Output of a DFT surrogate for known or invented materials

monolayer PdSe2 on graphite
functional: ML-r2SCAN+rVV10
unrelaxed work of separation W_sep: 0.33 J/m2

PtSe₂ monolayer/NbSe₂ interface
functional: ML-r2SCAN+rVV10
unrelaxed work of separation W_sep: 0.31 J/m2

ZrSe₃ monolayer/Ta₂Se interface
functional: ML-r2SCAN+rVV10
unrelaxed work of separation W_sep: 0.53 J/m2

WSi₂N₄ monolayer/TaC(100) interface
functional: ML-r2SCAN+rVV10
unrelaxed work of separation W_sep: 0.44 J/m2

ZrSe₃ monolayer/W(110) interface
functional: ML-r2SCAN+rVV10
unrelaxed work of separation W_sep: 3.30 J/m2

PdSe₂ monolayer/Al(110) interface
functional: ML-r2SCAN+rVV10
unrelaxed work of separation W_sep: 1.99 J/m2

monolayer WSSe (Se side down) on HfSiS
functional: ML-r2SCAN+rVV10
unrelaxed work of separation W_sep: 0.30 J/m2

SnSe monolayer/Cu(110) interface
functional: ML-r2SCAN+rVV10
unrelaxed work of separation W_sep: 1.56 J/m2